Surrogate-model predictions

At the ML-predicted r2SCAN+rVV10 level, orthorhombic PdSi(111) deposited on orthorhombic Pd₂B(110) shows a work of separation of 2.59 J/m².
At the ML-predicted r2SCAN+rVV10 level, Heusler Co₂FeSi(100) deposited on rhombohedral Th₃N₄(0001) (remark: this method failed a lab check: work of separation) shows a work of separation of 2.58 J/m².